Estimates for ideal, clean interfaces

Q: What does ML-predicted r2SCAN+rVV10 give for cubic Pd₃Sn(100) covered by cubic SrHg(100)?
A: The separation work is 2.83 J/m².

Q: What does ML-predicted r2SCAN+rVV10 give for VSi-terminated V₃Si(001) with a Ni(111) overlayer (remark: this method has passed no lab check, and failed one on pairs that react)?
A: The ideal work of separation (W_sep) is 4.94 J/m².

Task: estimate the ML-predicted r2SCAN+rVV10 result for Fd-3m NdMg2(111) on P63/mmc Co(0001).
Answer: separation work 2.98 J/m²

Task: estimate the ML-predicted r2SCAN+rVV10 result for rhombohedral YOF(0001) covered by orthorhombic Pt₃Ge₂(100) (remark: this method failed a lab check: work of separation).
Answer: separation work 0.45 J/m²

Q: What does ML-predicted r2SCAN+rVV10 give for orthorhombic W₂C(101) covered by cubic Na(111)?
A: The separation work is 1.59 J/m².

Q: What does ML-predicted r2SCAN+rVV10 give for cubic InSb(110) covered by orthorhombic Mo₂C(111) (remark: this method failed a lab check: work of separation)?
A: The separation work is 2.22 J/m².

Q: What does ML-predicted r2SCAN+rVV10 give for rhombohedral GeSb₂Te₄(0001) covered by orthorhombic ZnAs(010)?
A: The separation work is 0.33 J/m².

Task: estimate the ML-predicted r2SCAN+rVV10 result for Ni₂Si(210) with a K(110) overlayer (remark: this method has passed no lab check, and failed one on pairs that react).
Answer: ideal work of separation (W_sep) 1.25 J/m²

Task: estimate the ML-predicted r2SCAN+rVV10 result for cubic Li₂O(111) covered by hexagonal ZrB₂(101̄1) (remark: this method failed a lab check: work of separation).
Answer: separation work 0.98 J/m²

Q: What does ML-predicted r2SCAN+rVV10 give for Pm-3n Nb3Ge(111) on P63/mmc Dy(0001)?
A: The separation work is 3.15 J/m².

Task: estimate the ML-predicted r2SCAN+rVV10 result for monoclinic HfSe₃(001) covered by monoclinic ZnSiO₃(110).
Answer: separation work 0.26 J/m²

Task: estimate the ML-predicted r2SCAN+rVV10 result for cubic LaPd₃(110) covered by cubic YMg(100).
Answer: separation work 3.54 J/m²

Task: estimate the ML-predicted r2SCAN+rVV10 result for monoclinic BaBiO₃(001) covered by cubic Mo(100) (remark: this method failed a lab check: work of separation).
Answer: separation work 3.32 J/m²

Task: estimate the ML-predicted r2SCAN+rVV10 result for tetragonal Ni₃P(100) covered by tetragonal CoGa₃(001).
Answer: separation work 3.45 J/m²

Q: What does ML-predicted r2SCAN+rVV10 give for hexagonal Co(101̄0) covered by cubic TiRu(100)?
A: The separation work is 4.74 J/m².

Task: estimate the ML-predicted r2SCAN+rVV10 result for Sc(0001) on TaC(110) (rock salt structure) (remark: this method has passed no lab check, and failed one on pairs that react).
Answer: ideal work of separation (W_sep) 5.03 J/m²

Q: What does ML-predicted r2SCAN+rVV10 give for tetragonal Hf₂Ge(101) covered by hexagonal WC(101̄0)?
A: The separation work is 3.83 J/m².

Task: estimate the ML-predicted r2SCAN+rVV10 result for P41212 Ti5Si4(001) on Pa-3 PdSb2(100).
Answer: separation work 2.51 J/m²

Q: What does ML-predicted r2SCAN+rVV10 give for F-43m GaAs(111)B on P-3m1 AgScSe2(0001)?
A: The separation work is 1.34 J/m².

Task: estimate the ML-predicted r2SCAN+rVV10 result for Pm-3m HfRu(110) on P63/mmc AuSn(0001).
Answer: separation work 2.9 J/m²

Q: What does ML-predicted r2SCAN+rVV10 give for tetragonal Mo₃B₂(100) covered by cubic LuS(100)?
A: The separation work is 2.38 J/m².

Q: What does ML-predicted r2SCAN+rVV10 give for hexagonal SrAg₅(0001) covered by trigonal Ta₂C(0001)?
A: The separation work is 3.05 J/m².

Q: What does ML-predicted r2SCAN+rVV10 give for trigonal Sc₂C(0001) covered by tetragonal TaP(001)?
A: The separation work is 3.22 J/m².

Task: estimate the ML-predicted r2SCAN+rVV10 result for hexagonal MnAs(101̄0) covered by hexagonal Ho(0001).
Answer: separation work 2.88 J/m²

Q: What does ML-predicted r2SCAN+rVV10 give for tetragonal Cu₂CdSiTe₄(110) covered by cubic KI(110)?
A: The separation work is 0.36 J/m².

Task: estimate the ML-predicted r2SCAN+rVV10 result for tetragonal Ti₂N(111) covered by cubic PrH₂(111).
Answer: separation work 2.03 J/m²

Q: What does ML-predicted r2SCAN+rVV10 give for R-3m PtCoO2(01-12) on Cmcm Pd3Te2(110)?
A: The separation work is 1.49 J/m².

Task: estimate the ML-predicted r2SCAN+rVV10 result for tetragonal MoO₂(101) covered by cubic Ni₃Ge(111).
Answer: separation work 1.96 J/m²

Task: estimate the ML-predicted r2SCAN+rVV10 result for trigonal Pr₂O₃(0001) covered by orthorhombic Ag₂GeS₃(010).
Answer: separation work 1.13 J/m²

Task: estimate the ML-predicted r2SCAN+rVV10 result for cubic InSb(111)A covered by tetragonal MoSi₂(110) (remark: this method failed a lab check: work of separation).
Answer: separation work 1.56 J/m²

Task: estimate the ML-predicted r2SCAN+rVV10 result for tetragonal TaP(103) covered by hexagonal Ti₂AlC(0001).
Answer: separation work 4.25 J/m²

Q: What does ML-predicted r2SCAN+rVV10 give for cubic Th₃Sb₄(110) covered by rhombohedral AlF₃(101̄4)?
A: The separation work is 1.23 J/m².